Task: estimate the ML-r²SCAN+U result for NiP2O4 in Imma (remark: without LO-TO splitting).
Answer: highest zone-center phonon frequency 1007 cm⁻¹